Estimates from a network trained on simulations

When Cs₄TeCl₂ (Cmmm) is calculated with ML-DFT (r2SCAN), the ion-clamped dielectric constant (r²SCAN) is 2.89.

When Cu7In (Fm-3m) is calculated with ML-DFT (r2SCAN), the bare plasma frequency ωpl is 7.83 eV.

We ran ML-r²SCAN with hybrid band edges on amorphous Ta2Ba2O7 on monolayer WSe2 (remark: a learned potential made the glass; this method failed a lab check) and found that its conduction-band offset ΔEc (barrier for electrons) is 2.59 eV.

We ran ML-DFT (r2SCAN) on the Va_{Ba}[0] defect in Ba₄Zn₄Al (P4₂/n) (under barium-rich conditions) and found that its formation energy E_f is 1.42 eV.

We ran ML-r²SCAN+rVV10 on non-crystalline Na₀.₄₅Ge₀.₁₇Si₀.₁₃As₀.₂₅ (remark: a learned potential made the glass) and found that its density is 3.57 g/cm^3.

When the (110) facet of P₄As₃Te (Pm) is calculated with ML-r²SCAN+rVV10, the surface energy σ is 0.25 J m⁻².

We ran ML-DFT (r2SCAN) on VOsBe₄ (F4̄3m) and found that its enthalpy of formation is -0.43 eV/atom.

We ran ML-DFT (r2SCAN) on CaSnGe₂O₆ (C2/c) and found that its effective hole mass is 2.37 mₑ.

We ran ML-r²SCAN with HSE06 band edges on the yttrium antimonide/β-Ga₂O₃(2̄01) contact (remark: this method failed a lab check) and found that its n-SBH is -0.07 eV.

We ran ML-DFT (r2SCAN) on the (100) facet of Ca₂Ag₃ (P2₁/m) and found that its surface energy σ is 0.70 J m⁻².

When Ba₂LaAsO₆ (Fm3̄m) is calculated with ML-DFT (r2SCAN), the electron band mass is 0.67 mₑ.

We ran ML-DFT (r2SCAN) on LuMg₂NbN₄ (Pmn2₁) and found that its ion-clamped dielectric constant (r²SCAN) is 5.35.

When Ru-doped Ni at 450 K is calculated with ML-DFT (r2SCAN), the grain boundary segregation free energy is -0.23 eV.

We ran ML-DFT (r2SCAN) on Ca₂Pd₂In (C2/c) and found that its estimated band gap Eg is 0.00 eV.

We ran ML-r²SCAN+rVV10 on cubic platinum(111) on top of rhombohedral strontium carbonate (101̄4) (remark: this method failed a lab check) and found that its work of separation W_sep is 0.79 J m⁻².

We ran ML-r²SCAN with HSE06 band edges on a vanadium atom occupying a strontium lattice site in SrLaInO₄ (Pca2₁) (remark: further charges may be stable) and found that its acceptor level (0/−) above Ev is 3.82 eV.

When a germanium channel with a B₀.₇Hf₀.₃ON₀.₄₃ dielectric is calculated with ML-r²SCAN with hybrid band edges (remark: a learned potential made the glass; this method failed a lab check), the conduction-band offset ΔEc (barrier for electrons) is 3.28 eV.

When ScPt on α-Ga2O3(11-20) is calculated with ML-r²SCAN with HSE06 band edges (remark: this method failed a lab check), the n-SBH is 0.49 eV.

When LaAu₂AlSi (P4/nmm) is calculated with ML-DFT (r2SCAN), the electrical resistivity at 300 K is 18.3 micro-ohm cm.

We ran ML-r²SCAN+U on Cs₄Rb₂Mg₃Ni₆F₂₄ (Pmm2) (remark: without LO-TO splitting) and found that its highest phonon wavenumber at q = 0 (without LO–TO splitting) is 556 1/cm.

We ran ML-DFT (r2SCAN) on the magnesium/diamond(110) contact and found that its interface energy is 3.53 J m⁻².

We ran ML-r²SCAN, quasi-harmonic to first order on Sr3RuO5 (Pcca) and found that its average linear CTE at 300 K (r2SCAN) is 10.0 ppm/K.

We ran ML-DFT (r2SCAN) on CuMg₂BS₄ (Pmc2₁) (remark: without LO-TO splitting) and found that its highest phonon wavenumber at q = 0 (without LO–TO splitting) is 626 1/cm.

When non-crystalline Si₀.₇Zr₀.₂₇Hf₀.₀₃O₂ is calculated with ML-DFT (r2SCAN) (remark: a learned potential made the glass), the ε(0) is 6.74.